Estimated by a model fitted to DFT

Task: estimate the ML-predicted r2SCAN+rVV10 result for P63/mmc TiSe(10-10) on P42/mnm MoO2(001).
Answer: work of separation 1.77 J m⁻²

Task: estimate the ML-predicted r2SCAN+rVV10 result for the cubic BaNbO₃(100)/L12 HfIr₃(110) interface.
Answer: work of separation 3.24 J m⁻²

Q: What does ML-predicted r2SCAN+rVV10 give for the cubic iron(100)/L12 VRh₃(100) interface?
A: The work of separation is 5.05 J m⁻².

Q: What does ML-predicted r2SCAN+rVV10 give for P63/mmc Cd(10-10) on Fm-3m K2Se(111) (remark: this method failed a lab check: work of separation)?
A: The work of separation is 0.46 J m⁻².